# Predictions of a model fitted to DFT for materials that may not exist (not first-principles results)

| Crystal | Space group | Functional | me* [m0] |
|---|---|---|---|
| monoclinic Tl3Mg2PaSe6 | C2/m, #12 | ML-r2SCAN+rVV10 | 11.6 |
| rhombohedral Sr3CdWO7 | R-3, #148 | ML-r2SCAN+U | 2.55 |
| Mg6Ti3Mo4W3O24 | Pm | ML-r2SCAN+U | 8.0 |
| rhombohedral LiZr2Rh2AgSn2 | R3m, #160 | ML-r2SCAN, without spin-orbit coupling, over all directions | 1.32 |
| trigonal AcHfTaO6 | P-31c, #163 | ML-r²SCAN | 2.52 |
| rhombohedral CdReF6 | R-3, #148 | ML-r²SCAN | 6.2 |
| trigonal Tl4Cu2NiF10 | P3m1, #156 | ML-r2SCAN+U | 6.9 |
| C7H5CuN3O2 | C2 | ML-r2SCAN+rVV10 | 18.8 |
| triclinic Al11O15N | P1, #1 | ML-r²SCAN | 0.40 |
| triclinic C20H36Cl2AgSb12O8 | P-1, #2 | ML-r2SCAN+rVV10 | 1.94 |
| trigonal CsNa(SbP2)2 | P3221, #154 | ML-r²SCAN | 0.48 |
| rhombohedral SrLa2O3S | R3m, #160 | ML-r²SCAN | 0.94 |
| triclinic Rb2ZnNb2O7 | P-1, #2 | ML-r²SCAN | 2.77 |
| RaAl3HCl10 | P2/c | ML-r2SCAN+rVV10 | 0.50 |
| monoclinic AgYSnO3 | C2/c, #15 | ML-r2SCAN+rVV10 | 0.61 |
| orthorhombic Ba(ClO4)2 (barium perchlorate) | Fddd, #70 | ML-r²SCAN | 0.64 |